Properties predicted by machine learning for known or invented materials (not calculations).

Calculations on Cs2CuMnSe4 in Fddd with ML-HSE06 yield an estimated band gap of 0.00 eV.
Calculations on AgAs2S13Sc5 in P2_1 with ML-HSE06 yield an estimated band gap of 2.05 eV.
Calculations on LaNa2O4 in Pbcm with ML-HSE06 yield an estimated band gap of 1.81 eV.
With ML-HSE06, we obtain for K3SrCaY3Mn4O16 in Cm an estimated band gap of 1.91 eV.
With ML-HSE06, we obtain for TaCr7Fe4N4 in P21/m an estimated band gap of 0.00 eV.
Calculations on Ca6CuNb3O14 in Pm with ML-GW (G0W0 from HSE06) yield an estimated band gap of 3.07 eV.
With ML-GW (G0W0 from r2SCAN), we obtain for AgO8Ta3 in Ibam an estimated band gap of 3.76 eV.
Calculations on ordered K0.25Na0.5Li0.25Br in Cmcm with ML-HSE06 yield an estimated band gap of 5.55 eV.
With ML-G0W0 with spin-orbit coupling, we obtain for BeSnSb2 in Fmm2 an estimated band gap of 0.50 eV.
With ML-HSE06, we obtain for Zn(NH3)CO3 in Pna2_1 an estimated band gap of 5.86 eV.
With ML-HSE06, we obtain for Dy4GdLa3O12 in I4/mmm (remark: 4f levels left out) an estimated band gap of 5.26 eV.
Calculations on FrNa2PS4 in I-42m with ML-HSE06 yield an estimated band gap of 3.73 eV.
With ML-HSE06, we obtain for NH4CdCl3 in Pnma an estimated band gap of 4.89 eV.
With ML-G0W0 with spin-orbit coupling, we obtain for Al4Zn3Se6O3 in P-1 an estimated band gap of 3.56 eV.
With ML-HSE06, we obtain for Tm5Hg6Te12S2 in P-421m (remark: 4f levels left out) an estimated band gap of 0.00 eV.
With ML-HSE06, we obtain for ordered Mg0.25Cd0.5Zn0.25O in Pmn2_1 an estimated band gap of 2.21 eV.
Calculations on LuMgCu in P3m1 with ML-HSE06 yield an estimated band gap of 0.00 eV.
Calculations on CdCuHgMoS4 in Fddd with ML-HSE06 yield an estimated band gap of 0.19 eV.
With ML-HSE06, we obtain for Ba4Hf2SiSn2O14 in C2/c an estimated band gap of 5.11 eV.
Calculations on Ir2NiSr in R-3m with ML-HSE06 yield an estimated band gap of 0.00 eV.
Calculations on In3AgTe9Se2 in Pca21 with ML-HSE06 yield an estimated band gap of 1.24 eV.
With ML-HSE06, we obtain for F12Li3OS2Ta3 in P4/n an estimated band gap of 4.55 eV.
Calculations on Gd2NbO5 in Cm with ML-HSE06 yield an estimated band gap of 1.82 eV.
With ML-HSE06, we obtain for Ca2In2O5 in Cm an estimated band gap of 3.01 eV.
With ML-DD-r2SCANH with spin-orbit coupling, we obtain for C14H12CoN4O2 in C2/c an estimated band gap of 4.61 eV.
Calculations on IrMgO14Pb4Sn2Zn7 in P-3m1 with ML-HSE06 yield an estimated band gap of 0.82 eV.
Calculations on CCa16Ge14N32Pt in P2 with ML-HSE06 yield an estimated band gap of 2.81 eV.
With an ML model of an optimally tuned hybrid with spin-orbit coupling, we obtain for AgCdAlS3 in C2/c an estimated band gap of 2.93 eV.
With ML-HSE06, we obtain for CsTlCaBr4 in P21/m an estimated band gap of 4.86 eV.
With ML-HSE06, we obtain for BC2N3NiSr2 in Ibam an estimated band gap of 0.69 eV.
Calculations on Ag2F7Si in C2/c with ML-HSE06 yield an estimated band gap of 1.10 eV.
With ML-HSE06, we obtain for Mo3S2Se10Sn2Sr4 in Cm an estimated band gap of 1.25 eV.